ML estimates for materials that may not exist (not calculations)

[ML-hybrid DFT (HSE06)] Al1 Be2 F1 O3 (R-3c): predicted bandgap energy = 7.65 eV